# Properties predicted by machine learning for real and hypothetical materials

## TaMn2B2 [#26]
ML-r²SCAN results
rigidity modulus: 185 GPa

## Co6SnSi [P4/mmm]
ML-r²SCAN results
estimated band gap: 0.00 eV

## HfRh3Al2 [#123]
ML-r²SCAN results
ΔHf: -1.08 eV per atom

## Sr2PdIn [#160]
ML-r²SCAN results
rigidity modulus: 6.5 GPa